{"compound": "Hf4TiC4", "space_group": "I4/m", "method": "ML-DFT (r2SCAN)", "rigidity modulus [GPa]": 148}
{"compound": "FeBeSi", "space_group": "Fdd2", "method": "ML-DFT (r2SCAN)", "rigidity modulus [GPa]": 169}